These calculated values have been blurred a little, so none is exact.

With approximate HSE06, the Ec − ε(+/-) for Hf on Ge's site next to P on Ge's site in α-quartz GeO2 (P3121) (remark: the host may rearrange around Hf_Ge–P_Ge(-1)) is about 0.72 eV.
Approximate HSE06 puts the Ec − ε(-/2-) for Li on Al's site next to Li on Al's site in wurtzite AlN (P63mc) (remark: Li_Al–Li_Al can rearrange into a lower defect) at about 3.6 eV.
The short answer is that the approximate HSE06 Ec − ε(+/-) for F on O's site in cubic Y2O3 (Ia-3) is about 0.75 eV.
Within the approximate HSE06 approximation, the Ec − ε(0/-) for Si vacancy in zinc-blende SiGe (F-43m, an ordered alloy) takes the value 0.92 eV.
Approximate HSE06 puts the Ec − ε(0/2-) for a B–H defect pair (B_Si–Hᵢ) in zinc-blende SiGe (an ordered alloy) (remark: B_Si–H_i(0) can rearrange into a lower defect; B_Si–H_i(-2) can rearrange into a lower defect; at or just beyond a band edge in HSE06) at 0.2 eV.
We consider a Ga–In defect pair (Ga_As–In_Ga) in GaAs, for which the approximate HSE06 Ec − ε(+/0) is 1.2 eV.
The approximate HSE06 Ec − ε(+/0) for an O–H defect pair (O_F–Hᵢ) in fluorite CaF₂ is 7.5 eV.
The approximate HSE06 value of the Ec − ε(-/2-) for a C–C defect pair (C_O–C_O) in monoclinic HfO₂ (P2₁/c, No. 14) (remark: a level of C_O–C_O may be missing) is 1.0 eV.
Within the approximate HSE06 approximation, the Ec − ε(-/2-) for a Zn–Ni defect pair (Zn_Si–Niᵢ) in Si (remark: at or just beyond a band edge in HSE06) takes the value about 0.1 eV.
Modelling a P–H defect pair (P_Si–Hᵢ) in α-quartz SiO₂ (remark: P_Si–H_i(+2) is lower with its parts further apart) with approximate HSE06, one finds that the Ec − ε(2+/0) is about 4.98 eV.
In the approximate HSE06 description of C on O's site next to Hf on Al's site in alpha-Al2O3 (R-3c) (remark: C_O–Hf_Al(-3) has rearranged away from the named sites; the host may rearrange around C_O–Hf_Al(-3)), the Ec − ε(-/3-) is 0.73 eV.
For reference, the approximate HSE06 Ec − ε(-/3-) for a Ca–Ga defect pair (Ca_Al–Ga_Al) in α-Al₂O₃ (R3̄c, No. 167) (remark: some electrons of Ca_Al–Ga_Al(-3) may be the host's own) is about 0.04 eV.
Approximate HSE06 Ec − ε(-/3-) for a Si–O defect pair (Si_Al–Oᵢ) in α-Al₂O₃: 0.8 eV.
We report the approximate HSE06 Ec − ε(2+/+) for an As-on-B antisite (As_B) in cubic BAs as about 1.01 eV.
Evaluating the Ec − ε(2+/+) for Hf on In's site next to Li on Zn's site in InGaZnO4 (P2/m, an ordered alloy) with approximate HSE06 gives 3.32 eV.
The approximate HSE06 prediction for the Ec − ε(0/-) of a N–Ta defect pair (N_O–Ta_Hf) in m-HfO₂ is 0.7 eV.
For the Ec − ε(2+/0) for an Al–H defect pair (Al_Mg–Hᵢ) in MgO, the approximate HSE06 value is about 2.37 eV.
Result for a F–N defect pair (F_O–N_O) in InGaZnO₄ (P2/m, No. 10, an ordered alloy) (remark: F_O–N_O(+4) may not be converged), approximate HSE06 level, Ec − ε(4+/3+): about 2.82 eV.
